Estimated by a model fitted to DFT

Crystal & Space group & System & Functional & Remark & Result \\
\hline
monoclinic zirconia & - & pair made of an interstitial N atom and Ca incorporated on the Zr sublattice & estimated HSE06 & - & complex binding energy (> 0 is attractive) for (Ca_Zr-N_i)^{×} formed from Ca_Zr′′ + N_i^{••} 1.47 eV \\
hafnon (hafnium silicate) & - & pair made of Ti incorporated on the Hf sublattice and As incorporated on the O sublattice & ML-estimated HSE06 & shallow levels aren't counted & (2+/3+) CTL above the VBM 1.88 eV \\
zinc oxide & - & interstitial Fe (Fe_i) diffusion, q=+3 & ML-estimated r2SCAN & - & migration barrier 0.9 eV \\
wurtzite AlN & P63mc & Mo on Al's site next to Ti on Al's site & ML-estimated HSE06 & - & complex binding energy (> 0 is attractive) for (Mo_Al-Ti_Al)^{••} formed from Mo_Al^{•} + Ti_Al^{•} -0.4 eV \\
ZnS & F-43m & Sb migration by the vacancy mechanism, zinc-blende, on Zn's site, paired with a vacancy of Zn, charge +1 & ML-r2SCAN & - & migration barrier 1.92 eV \\
zirconium silicate & I41/amd & pair made of Ti incorporated on the Si sublattice and Mg incorporated on the Si sublattice & ML-estimated HSE06 & - & complex binding energy (> 0 is attractive) for neutral pair from neutral constituents 0.41 eV \\
4H-SiC & P63mc & B on Si's site next to Cl on Si's site & estimated HSE06 & - & complex binding energy (> 0 is attractive) for (B_Si-Cl_Si)′ formed from B_Si′ + Cl_Si^{×} 0.47 eV \\
cubic diamond (carbon) & - & pair made of an interstitial N atom and an interstitial Cu atom & ML-estimated HSE06 & - & complex binding energy (> 0 is attractive) for (Cu_i-N_i)′ formed from Cu_i^{×} + N_i′ 2.15 eV \\
rutile titanium dioxide & - & interstitial Sc (Sc_i) diffusion, q=+3 & ML-predicted HSE06 & - & migration barrier 0.63 eV \\
zinc-blende Si0.5Ge0.5 & - & pair made of I incorporated on the Si sublattice and B incorporated on the Si sublattice, compositionally ordered alloy & ML-estimated HSE06 & shallow levels aren't counted & (0/2+) CTL above the VBM 0.5 eV \\
gallium nitride & - & pair made of an interstitial Fe atom and C incorporated on the N sublattice & surrogate HSE06 & - & complex binding energy (> 0 is attractive) for Fermi energy at mid-gap 1.2 eV \\
garnet YAG & - & interstitial Mo (Mo_i) diffusion, q=+2 & estimated r2SCAN & - & migration barrier 1.24 eV \\
bixbyite indium oxide & Ia-3 & pair made of Na incorporated on the In sublattice and Al incorporated on the In sublattice & estimated HSE06 & shallow levels aren't counted & (2−/1−) CTL below the CBM 1.21 eV \\
baddeleyite-type hafnium oxide & - & pair made of an interstitial N atom and I incorporated on the O sublattice & ML-HSE06 & shallow levels aren't counted & (2−/0) CTL below the CBM 2.28 eV \\
bixbyite yttrium oxide & - & interstitial S (S_i) diffusion, q=0 & ML-r2SCAN & - & migration barrier 1.31 eV \\
cadmium telluride & - & interstitial Ge (Ge_i) diffusion, q=+2 & estimated r2SCAN & - & migration barrier 0.79 eV \\